Machine-learning estimates for possibly hypothetical materials:

Calculations on Li2FeCl4 (lithium iron(II) chloride) (Cmmm) with ML-r²SCAN+U yield a shear modulus G of 15.4 GPa.
With ML-r2SCAN, we obtain for Cu2BeGeSe4 (I-4) (remark: without LO-TO splitting) a top zone-centre optical mode of 467 cm⁻¹.